Surrogate-model predictions

According to ML-estimated r2SCAN+rVV10, La(111) on HfO2(−111) (baddeleyite structure) (remark: this method failed a lab check: a work of adhesion's change between two substrates) has a work of separation of 1.6 J/m². According to ML-estimated r2SCAN+rVV10, an Im-3m Cr(110)/P63mc CdSe(11-20) junction (remark: this method failed a lab check: work of separation) has a work of separation of 1.79 J/m². According to ML-estimated r2SCAN+rVV10, a P63/mmc Er(0001)/P42/nmc ZrO2(100) junction (remark: this method failed a lab check: work of separation) has a work of separation of 2.08 J/m². At the ML-estimated r2SCAN+rVV10 level, a P42/nmc ZrO2(001)/P-31m CaSb2O6(10-12) junction shows a work of separation of 1.59 J/m².